Values estimated by a neural network for real and hypothetical materials

| formula | space group | case | functional | remark | result |
|---|---|---|---|---|---|
| rhombohedral LaCuO$_{2}$ (01$\bar{1}$2) with an AlB2-type YSi$_{2}$ (11$\bar{2}$0) overlayer | - | - | ML-r2SCAN+rVV10 with HSE06 band edges | this method failed a lab check | Schottky barrier to the conduction band 1.19 eV |
| AlAs/Hg$_{0.1875}$Mg$_{0.8125}$S grown on Hg$_{0.1875}$Mg$_{0.8125}$S(001) | - | - | ML-HSE06 with spin–orbit coupling | this method failed a lab check | CBO (Hg$_{0.1875}$Mg$_{0.8125}$S − AlAs) -0.42 eV |
| YIrBe | Pmma, orthorhombic | (311) surface | ML-DFT (r2SCAN) | - | r²SCAN adsorption energy of H -0.99 eV |
| HgGeTe$_{2}$ | R$\bar{3}$m, rhombohedral | - | ML-r2SCAN+rVV10 | - | predicted band gap 0.00 eV |
| Cr impurity in Ta at T = 450 K | - | - | ML-DFT (r2SCAN) | - | grain boundary segregation free energy -0.63 eV |
| I4/mcm Hf2Si(211) on R-3m RbLaS2(0001) | - | - | ML-r2SCAN+rVV10 with HSE06 band edges | this method failed a lab check | Schottky barrier to the conduction band 3.08 eV |
| Al$_{2}$Cd$_{2}$Ag$_{2}$Se$_{3}$O$_{3}$ | P$\bar{1}$, triclinic | Al vacancy defect | ML-hybrid DFT (HSE06) | further charges may be stable | (+/0) charge transition level above the VBM 0.53 eV |
| crystalline Ti$_{3}$ScC$_{4}$/HfO$_{2}$, with 2 interfacial O atoms per nm² | - | - | ML-DFT (r2SCAN) | a learned potential made the glass; this method failed a lab check | effective work function 3.46 eV |
| MoAs | P-6m2 | (0001) surface | ML-RPBE | - | RPBE adsorption energy of OH -0.72 eV |
| In$_{0.1875}$Ga$_{0.8125}$As$_{0.0625}$Sb$_{0.9375}$/InAs grown on InAs(001) | - | - | ML-HSE06 with spin–orbit coupling | this method failed a lab check | CBO (InAs − In$_{0.1875}$Ga$_{0.8125}$As$_{0.0625}$Sb$_{0.9375}$) -0.75 eV |
| monoclinic Al$_{2}$O$_{3}$ (100)/tetragonal ThOSe (001) stack | - | - | ML-r2SCAN+rVV10 | this method failed a lab check | ideal work of separation (W$_{sep}$) 0.34 J/m^2 |
| Mg$_{3}$BeSe$_{4}$ | Cmmm, orthorhombic | - | ML-DFT (r2SCAN) | - | conduction-band effective mass 0.33 m_e |
| Ta (100)/1L HfSe$_{2}$ | - | - | ML-r2SCAN+rVV10 | - | work per unit area to rigidly separate the interface 2.21 J/m^2 |
| sanbornite (barium disilicate) | - | O vacancy defect, growth conditions most conducive to defect formation | ML-r2SCAN with HSE06 band edges | further charges may be stable | formation energy (E$_{F}$ = E$_{g}$/2) 0.89 eV |
| Sr$_{8}$Pd$_{23}$MgO$_{32}$ | Imm2, orthorhombic | - | ML-DFT (r2SCAN) | - | modulus of rigidity 64 GPa |
| LaAl$_{0.75}$Lu$_{0.25}$O$_{3}$/Sr$_{0.5}$Pb$_{0.5}$TiO$_{3}$ grown on PbSnO$_{3}$(001) | - | - | an ML model of a dielectric-dependent hybrid with spin–orbit coupling | this method failed a lab check | VBO (LaAl$_{0.75}$Lu$_{0.25}$O$_{3}$ − Sr$_{0.5}$Pb$_{0.5}$TiO$_{3}$) -0.72 eV |
| Hf$_{2}$Y$_{5}$B$_{3}$ | Cmc2$_{1}$, orthorhombic | - | ML-DFT (r2SCAN) | - | resistivity ρ at 300 K 146 μΩ·cm |
| Tm$_{2}$AgPd | P4/mmm, tetragonal | neutral Pd vacancy defect, Pd-rich regime | ML-DFT (r2SCAN) | - | defect formation enthalpy ΔH$_{f}$ 2.32 eV |
| BaY2Cr3BiTe10 | P-6m2 | - | ML-r2SCAN+rVV10 | - | ω$_{p}$ 1.94 eV |
| Ca$_{0.5}$Pb$_{0.5}$HfO$_{3}$/K$_{0.5}$Ag$_{0.5}$NbO$_{3}$ grown on PrScO$_{3}$(001) | - | - | an ML model of a dielectric-dependent hybrid with spin–orbit coupling | this method failed a lab check | CBO (K$_{0.5}$Ag$_{0.5}$NbO$_{3}$ − Ca$_{0.5}$Pb$_{0.5}$HfO$_{3}$) -2.36 eV |
| Zr$_{9}$S$_{2}$ | I4$_{1}$/amd, tetragonal | one zirconium and one sulfur atom with their lattice sites swapped, charge: 0 | ML-DFT (r2SCAN) | - | E$_{f}$ (close antisite pair) 2.62 eV |
| Cs3LiBr4 | Pmmn | - | ML-r2SCAN+rVV10 | - | modulus of rigidity 5.7 GPa |
| Ag$_{2}$Al$_{2}$Te$_{3}$O | C2, monoclinic | - | ML-HSEsol | - | optical dielectric constant 6.68 |
| Ba2CaBi2 | Ibam | - | ML-r2SCAN+rVV10 | - | modulus of rigidity 12.2 GPa |
| Tl$_{2}$NpBr$_{6}$ | I4$_{1}$, tetragonal | - | ML-r2SCAN+rVV10 | - | hole effective mass m$_{h}$* 4.2 m_e |
| glassy (Si$_{0.56}$Zr$_{0.44}$)O$_{2}$ | - | - | ML-r2SCAN+rVV10 | a learned potential made the glass | formation energy relative to the pure elements -3.23 eV atom⁻¹ |
| hexagonal Mg$_{3}$BN$_{3}$ (10$\bar{1}$0) with a cubic BaMoO$_{3}$ (110) overlayer | - | - | ML-r2SCAN+rVV10 with HSE06 band edges | this method failed a lab check | Schottky barrier to the conduction band 0.88 eV |
| Hf2In | P63/mmc | - | ML-DFT (r2SCAN) | - | ΔE$_{f}$ -0.17 eV atom⁻¹ |
| LaNi3 on BeTe(001) | - | - | ML-DFT (r2SCAN) | - | interface energy per unit area -0.82 J/m^2 |
| glassy Si-H-O (18 at.% H and 5 at.% O, balance Si, mass density 2.196 g cm⁻³) | - | - | ML-r2SCAN+rVV10 | a learned potential made the glass | formation energy relative to the pure elements 0.00 eV atom⁻¹ |
| TlCr$_{3}$O$_{8}$ | C2/m, monoclinic | - | ML-r2SCAN+U | - | ΔE$_{f}$ -1.72 eV atom⁻¹ |
| glassy Ta-Zn-O (cation ratio Ta:Zn = 80:20) | - | - | ML-DFT (r2SCAN) | a learned potential made the glass | static relative permittivity 18.5 |